Estimated by a model fitted to DFT

| crystal | space group | case | theory | result |
|---|---|---|---|---|
| 4H-SiC | P6_3mc | cadmium hopping between interstitial positions, neutral | ML-HSE06 | migration barrier 1.01 eV |
| o-HfO2 | Pca2_1 | lutetium–vacancy defect pair (Lu_Hf–V_Hf) | ML-estimated HSE06 | pairing energy (Lu_Hf[1−] + V_Hf[1−] -> (Lu_Hf–V_Hf)[2−], positive means attraction) 0.06 eV |